two-layer AgBiI4O12 by ML-r²SCAN+rVV10 (remark: this method failed a lab check) → reversible work of separation per unit interface area 0.746 J/m²